Properties predicted by machine learning for possibly hypothetical materials (not calculations):

ML-r2SCAN predicts that Y and Zr on each other's sites in Y₂Zr₃Ga₄ (No. 14) (charge: 0) has an antisite pair formation energy (nearby sites) of 0.54 eV.

ML-r2SCAN gives Ra and Mg on each other's sites in RaMgTi₂O₆ (No. 160) (charge: 0) an antisite pair formation energy (nearby sites) of 3.65 eV.